These calculated values have been blurred a little, so none is exact

We ran approximate HSE06 on a complex of Al at an Y site and N on the O site in bixbyite Y2O3 and found that its thermodynamic +2/0 level above the valence band is 2.11 eV.

When Si replacing a Zr atom beside Ge at a Zr site in baddeleyite (ZrO2) is calculated with approximate HSE06, the pair binding energy at total charge +1 is 0.71 eV.

When the Al_Si-C_N pair in beta-Si3N4 is calculated with approximate HSE06, the fixed-charge binding energy for Al_Si(-1) + C_N(+1) → Al_Si–C_N(0) is 0.58 eV.

When a nearest-neighbor pair of an extra, interstitial silicon atom and boron replacing a silicon atom in silicon is calculated with approximate HSE06, the +1/-1 thermodynamic level (from VBM) is 0.74 eV.

We ran approximate HSE06 on a La atom occupying an Al site beside Ga at an Al site in α-Al2O3 (remark: some electrons of Ga_Al(-2) may be the host's own) and found that its binding energy evaluated at the conduction band's bottom is 0.58 eV.

We ran approximate HSE06 on substitutional Zr on the Si site directly beside a single C atom replacing Si in α-quartz SiO2 and found that its binding energy for C_Si(0) + Zr_Si(-1) → C_Si–Zr_Si(-1) is 1.87 eV.

When Si in place of one Hf atom beside C in place of one O atom in monoclinic HfO2 [P21/c] is calculated with approximate HSE06, the neutral binding energy is 2.09 eV.

When Ca on La's site next to N on O's site in rhombohedral LaAlO3 [R-3c] is calculated with approximate HSE06 (remark: the host may rearrange around Ca_La–N_O(+1)), the ε(+2/+1) referenced to the valence band edge is 1.61 eV.